According to ML-DFT-r2SCAN, amorphous SiO2/HfO2 with an oxide layer of 75% Be and 25% Tl (remark: a learned potential made the glass; this method failed a lab check; the HfO2 is largely crystalline) has a Vth shift of -0.296 V. According to ML-DFT-r2SCAN, the a-SiO2/a-HfO2 heterostructure with a ternary oxide interlayer of 50 cation% Eu and 50 cation% Lu (remark: a learned potential made the glass; this method failed a lab check; the HfO2 is largely crystalline) has a Vth shift of -0.353 V. According to ML-DFT-r2SCAN, amorphous SiO2/HfO2 with a mixed-oxide dipole layer (50% Dy, 50% Ce, 3.6×10¹⁴ cations/cm²) (remark: a learned potential made the glass; this method failed a lab check; the HfO2 is largely crystalline) has a Vth shift of -0.445 V. According to ML-DFT-r2SCAN, the a-SiO2/a-HfO2 heterostructure with a ternary oxide interlayer of 50 cation% Cs and 50 cation% Th (remark: a learned potential made the glass; this method failed a lab check; the HfO2 is largely crystalline) has a Vth shift of -1.159 V. According to ML-DFT-r2SCAN, amorphous SiO2/HfO2 with an oxide layer of 50% P and 50% Sc (remark: a learned potential made the glass; this method failed a lab check; the HfO2 is largely crystalline) has a Vth shift of -0.279 V. At the ML-DFT-r2SCAN level, an amorphous SiO2/HfO2 stack with a layer of ytterbium oxide at a cation areal density of 3.6×10¹⁴ cm⁻² (remark: a learned potential made the glass; this method failed a lab check; the HfO2 is largely crystalline) shows a Vth shift of -0.253 V. According to ML-DFT-r2SCAN, the a-SiO2/a-HfO2 heterostructure with a ternary oxide interlayer of 75 cation% U and 25 cation% Dy (remark: a learned potential made the glass; this method failed a lab check; the HfO2 is largely crystalline) has a Vth shift of -0.186 V. At the ML-DFT-r2SCAN level, the a-SiO2/a-HfO2 heterostructure with a ternary oxide interlayer of 75 cation% Ra and 25 cation% La (remark: a learned potential made the glass; this method failed a lab check; the HfO2 is largely crystalline) shows a Vth shift of -1.025 V. According to ML-DFT-r2SCAN, amorphous SiO2/HfO2 with an oxide layer of 75% U and 25% Sr (remark: a learned potential made the glass; this method failed a lab check; the HfO2 is largely crystalline) has a Vth shift of -0.350 V. According to ML-DFT-r2SCAN, the a-SiO2/a-HfO2 heterostructure with a ternary oxide interlayer of 50 cation% La and 50 cation% Nb (remark: a learned potential made the glass; this method failed a lab check; the HfO2 is largely crystalline) has a Vth shift of -0.374 V. According to ML-DFT-r2SCAN, the a-SiO2/a-HfO2 heterostructure with a ternary oxide interlayer of 75 cation% Al and 25 cation% U (remark: a learned potential made the glass; this method failed a lab check; the HfO2 is largely crystalline) has a Vth shift of 0.090 V. According to ML-DFT-r2SCAN, amorphous SiO2/HfO2 with an oxide layer of 75% Ca and 25% Lu (remark: a learned potential made the glass; this method failed a lab check; the HfO2 is largely crystalline) has a Vth shift of -0.737 V.